# Neural-network predictions for real and hypothetical materials

[ML-r²SCAN with hybrid band edges] interface between a-Sc0.6La0.4O1.5 and GaN (remark: a learned potential made the glass; this method failed a lab check): conduction band offset (Sc0.6La0.4O1.5 relative to GaN) = 1.74 eV
[ML-r²SCAN] TiH2 contact to SiGe(001): energy per unit interface area = 1.13 J/m2
[ML-r²SCAN] In8As3Te4 (C2/m): formation energy per atom = -0.29 eV/atom
[ML-r²SCAN+rVV10 with HSE06 band edges] Ba3Sn2P4 (No. 14), substitutional N on the P site (N_P), growth conditions giving the lowest defect formation energy (remark: further charges may be stable): formation energy with the Fermi level at midgap = 1.63 eV
[ML-r²SCAN] Ge–As–Se glass (35 at.% Ge, 23 at.% As and 42 at.% Se) (remark: a learned potential made the glass): DC dielectric constant = 14.9
[ML-r²SCAN+rVV10 with HSE06 band edges] Ti5Si3(10-10) (P6_3/mcm)/RbSmS2(10-14) (R-3m) interface (remark: this method failed a lab check; 4f levels left out): Schottky barrier Φn = 0.23 eV
[ML-r²SCAN+rVV10] Si-B-Al-O-N glass (cation ratio Si:B:Al = 79:17:4, N/(N+O) = 0.79) (remark: a learned potential made the glass): gravimetric density = 2.84 g/cm^3
[ML-r²SCAN with HSE06 band edges] α-FeSi2 contact to 3C-SiC(110) (remark: this method failed a lab check): Schottky barrier Φn = 0.46 eV
[ML-r²SCAN+U+rVV10] Na2PuBr6 (No. 58): formation energy per atom = -1.64 eV/atom
[ML-r²SCAN+rVV10] Hf2CuGe7Bi15 (Cmm2): predicted band gap = 0.00 eV
[ML-r²SCAN+U and HSE06] Ta3CrCo6Sb2O18 (No. 1): static k value = 18.8
[ML-r²SCAN] Cu24Y7Sb (No. 44), (132) slab: surface energy γ = 1.36 J/m2
[ML-r²SCAN] cobalt metal (No. 194), dilute Al impurity: enthalpy of solution from the pure element = -0.83 eV
[ML-r²SCAN, from the Fermi surface] Hg3Bi3In (No. 107): directionally averaged Drude plasma energy = 5.67 eV
[ML-HSE] BaMg2As2 (No. 70), (102) slab, from the bulk band edges: VBM depth below vacuum = 3.98 eV
[ML-r²SCAN+rVV10] La3Zr21SnO15 (No. 160): formation energy per atom = -2.31 eV/atom